Surrogate-model predictions (not calculations).

* Ti₄RuPt₅ in P4/mmm: ML-r2SCAN Debye temperature 371 K
* Al₁₀Zn₄Fe₃Pt₂ in Cmcm: ML-r2SCAN resistivity times mean free path 32.7 ×10⁻¹⁶ Ω m²
* Ag₃ZnGa₃ in P6₃/m: ML-r2SCAN reflectance (450 nm) 79.9 %
* CuSbS₃ in Cc: ML-r2SCAN and HSE06 largest longitudinal g 132 mV m/N